Learned estimates of DFT results for real and hypothetical materials.

We ran ML-r2SCAN+U on Na3Li3VFeBr12 (space group C2) and found that its electron band mass is 13.9 m_e.
We ran ML-r²SCAN on AgGaMo2O8 (space group P-3m1) and found that its electron band mass is 4.3 m_e.
We ran ML-r2SCAN+rVV10 on C8H14CuO12 (space group P21) and found that its electron band mass is 21.8 m_e.
We ran ML-r2SCAN+rVV10 on PbAt2 (space group R-3m) and found that its electron band mass is 0.233 m_e.